These calculated values have been blurred a little, so none is exact

| formula | symmetry | case | functional | remark | result |
|---|---|---|---|---|---|
| monoclinic ZrO2 | P21/c | N on O's site next to Sr on Zr's site | approximate HSE | N_O–Sr_Zr(0) has rearranged away from the named sites; the host may rearrange around N_O–Sr_Zr(0) | binding energy (positive if they attract) (N_O(+2) + Sr_Zr(-2) → N_O–Sr_Zr(0)) 1.89 eV |
| alpha-quartz SiO₂ | - | F_{O}–Sn_{Si} complex | approximate HSE | the host may rearrange around F_O(0) | binding energy (positive if they attract) (F_O(0) + Sn_Si(0) → F_O–Sn_Si(0)) 2 eV |
| β-Ga₂O₃ | - | migration of the N_{O}–V_{O} pair, q=+1 | approximate r²SCAN | - | migration barrier (along [0 1 0]) 2.54 eV |
| wurtzite GaN | P63mc | B on Ga's site next to interstitial Be | approximate HSE | - | binding energy (positive if they attract) (B_Ga(0) + Be_i(+2) → B_Ga–Be_i(+2)) 0.98 eV |
| rock salt MgO | - | migration of the F_{O}–V_{O} pair, q=+1 | approximate r²SCAN | At the highest saddle the closed shell isn't the lowest electronic state | migration barrier (in all three dimensions) 3.94 eV |
| InGaZnO4 | P2/m | Li on Zn's site next to a vacancy of In, an ordered alloy | approximate HSE | Li_Zn–v_In(0) can rearrange into a lower defect; the host may rearrange around Li_Zn–v_In(0); the host may rearrange around Li_Zn–v_In(-1); Li_Zn–v_In can rearrange into a lower defect | transition level above valence band (0/-1) 0.65 eV |
| beta-Si3N4 | P63/m | C on N's site next to a vacancy of N | approximate HSE | - | binding energy (positive if they attract) (C_N(-1) + v_N(-1) → C_N–v_N(-2)) -0.47 eV |
| theta-Al₂O₃ | - | N_{O}–V_{Al} complex | approximate HSE | N_O–v_Al(+2) can rearrange into a lower defect; N_O–v_Al can rearrange into a lower defect; the host may rearrange around v_Al(+1) | binding energy (positive if they attract) (N_O(+1) + v_Al(+1) → N_O–v_Al(+2)) 5.48 eV |
| diamond-cubic Ge | - | Al_{Ge}–Al_{Ge} complex | approximate HSE | Al_Ge–Al_Ge(0) may not be converged | binding energy (positive if they attract) (between neutral defects) 0.25 eV |
| HfZrO4 | Pc | Sc on Hf's site next to a vacancy of O, an ordered alloy | approximate HSE | - | binding energy (positive if they attract) (Sc_Hf(0) + v_O(+2) → Sc_Hf–v_O(+2)) 0.46 eV |
| w-AlN | - | Sc_{Al}–Nᵢ complex | approximate HSE | - | transition level above valence band (-1/-3) 4.75 eV |
| 4H-SiC | P6₃mc | Ge_{Si}–Sc_{Si} complex | approximate HSE | - | binding energy (positive if they attract) (between neutral defects) 0.76 eV |